Estimated by a model fitted to DFT

{"formula": "Pm-3m TbHg (110)/Fm-3m TiC (100) junction", "xc": "ML-predicted r2SCAN+rVV10", "work of separation W_sep [J m⁻²]": 2.3}
{"formula": "Pm-3m Ba₃SnO (111)/F-43m AlP (100) junction", "xc": "ML-predicted r2SCAN+rVV10", "remark": "this method failed a lab check: work of separation", "work of separation W_sep [J m⁻²]": 1.9}